AlVWO6 (P42nm)
functional: ML-HSE06
electronic polarisability: 12.5 Å³ per formula unit

BaBi3Fe3ZrO12 (R3), evaluated at temperature T = 300 K
functional: ML-r2SCAN+U
phonon frequency at which cumulative κ_lat reaches 90% of the total: 184 cm-1

zinc tungsten oxide Zn3WO6 (R3), evaluated at temperature T = 300 K
functional: ML-r2SCAN+U
four-phonon percentage of the total scattering rate of heat-carrying phonons: 17.0

AgSiOP (Pca21)
functional: ML-r2SCAN
maximum squared thickness-shear coupling factor: 2.2 %

CrRu5Ga4 intermetallic (P4/mmm)
functional: ML-r2SCAN
longitudinal acoustic velocity: 5.99 km s⁻¹

C6H8N2O3 (P4bm)
functional: ML-r2SCAN+rVV10
mh* (ab plane): 4.6 m_0

Mg2CoAs2O8 (C2/c)
functional: ML-r2SCAN+U
Pugh's ratio B/G: 1.95

KH4F (Pmmn)
functional: ML-r2SCAN
energy separation between the two highest valence bands: 0.007 eV

Ba2Ag6MgZn intermetallic (C2/m)
functional: ML-r2SCAN
reflectivity (450 nm): 64.6 %

neodymium niobium sulfide NdNbS4 (P21/c)
functional: ML-r2SCAN, of the electrons alone, at long wavelengths
n_max − n_min: 0.285

trititanium tetranitride (Ti3N4) (P-3m1)
functional: ML-r2SCAN
volume per atom: 10.13 A^3/atom

Na6Se10S5 (Pbcn)
functional: ML-r2SCAN shifted to the HSE06 gap
birefringence at 589 nm: 0.76

tin tantalum oxide Sn2Ta2O9 (C2/c)
functional: ML-r2SCAN shifted to the HSE06 gap
refractive index n (λ = 589 nm): 2.08

Na(H2SeO3)(HSeO3) (Pc)
functional: ML-HSE06
n_max − n_min: 0.092

AuZn3Sn intermetallic (I4mm)
functional: ML-r2SCAN
minimum Drude plasma frequency over polarization directions: 6.10 eV

Ca3Co10AgPt3 (Pmna)
functional: ML-r2SCAN
single-crystal elastic constant C11: 190 GPa